Estimates, from a fitted model

Columns: ML-estimated transverse sound velocity [km/sec]; ML-estimated coefficient of thermal conductivity [W/(cm K)]; ML-estimated tensile modulus [GPa]
Ge1.5Ga0.5Se3 | 1.8, 0.0131, 38.5
Ba12Cr6PN19 | 2.5, 0.0217, 93
Mg1 Sb1 | 2.3, 0.0290, 58
Al2 Mn3 Si3 (P-1) | 4.3, 0.0450, 231
Mg₁.₉₄Ni₀.₀₆Si | 4.7, 0.0442, 106
Co₀.₇₇Ni₀.₂₃ | 3.2, 1.19, 224
Al1 Cd1 Cu1 Se3 | 2.1, 0.0142, 61
Co10 Ga9 Mn2 Mo1 Rh1 | 2.9, 0.135, 196
B1 S1 Ti2 | 5.0, 0.311, 270
Cu₂.₇Ag₀.₃SbSe₄ | 1.9, 0.0164, 56
Cr2 O12 Si3 Sr3 | 4.1, 0.0370, 202
Co2 Fe7 | 3.2, 0.82, 210
Zr0.42Hf0.7Ir0.98P0.9 | 2.8, 0.0409, 264
SiC1.017B0.0138Mn0.0012 | 7.6, 1.81, 421
Bi3 Ho5 | 1.8, 0.0407, 84
LaZrAu | 1.6, 0.055, 65
EuFe₂As₁.₈P₀.₂ | 2.3, 0.0282, 94
Cl12 Ni2 S2 Zr1 | 1.8, 0.0133, 22.4
Mn3 Si1 Sn9 | 2.1, 0.101, 88
YAsS | 3.2, 0.0345, 130
Ca1 Ge3 O8 Zn1 | 2.8, 0.0234, 99
Cr2 Ge3 O16 Sr3 Zr2 | 3.3, 0.0173, 143
Cu3 Dy2 Li2 Sb5 | 2.0, 0.137, 72
Ba₀.₉₂Ni₄Sb₁₀.₇₅Sn₁.₂₅ | 2.4, 0.101, 108